# Predictions of a model fitted to DFT for real and hypothetical materials (not simulated directly)

Calculations on Si_Sb in 6H-perovskite Ba3MgSb2O9 with ML-r²SCAN with HSE06 band edges (remark: further charges may be stable) yield a transition level above valence band (0/-1) of 1.8 eV.